# Estimates from a network trained on simulations for possibly hypothetical materials (not simulated directly)

1. Cu2ZnGeS4 (Pmn21), neutral S vacancy, S-rich: ML-r2SCAN defect formation energy 2.27 eV
2. In$_{0.625}$Al$_{0.375}$As$_{0.625}$Sb$_{0.375}$/AlSb heterojunction on a (001) GaSb substrate: ML-HSE06 with spin–orbit coupling (remark: this method failed a lab check) electron barrier from the first layer into the second 0.78 eV
3. Tb$_3$Ag$_3$BiB$_{15}$Pb$_3$Se$_{25}$ (P2$_1$/c, #14): ML-r²SCAN+rVV10 (remark: 4f levels left out) predicted band gap 1.44 eV
4. film of Tb$_2$O$_2$Te(101) [I4/mmm] on SiC(110) [F$\bar{4}$3m]: ML-r²SCAN+rVV10 (remark: this method failed a lab check) work of separation 1.34 J/m²
5. CdTe$_{0.9375}$Se$_{0.0625}$/Zn$_{0.1875}$Mg$_{0.8125}$S$_{0.0625}$Te$_{0.9375}$ heterojunction on a (001) CdTe substrate: ML-HSE06 with spin–orbit coupling (remark: this method failed a lab check) electron barrier from the first layer into the second 0.85 eV
6. Be4AlC2N (P63mc): ML-r²SCAN+rVV10 energy of formation -0.51 eV per atom
7. AcCl$_3$ (P6$_3$/m, #176), S$_\text{Cl}$ defect: ML-r²SCAN+rVV10 with HSE06 band edges (remark: further charges may be stable) transition level above valence band (+1/0) 1.85 eV
8. P2/c GdTaO4(001) on P-3m1 MgAl2C2(0001): ML-r²SCAN+rVV10 (remark: this method failed a lab check) work of separation 1.23 J/m²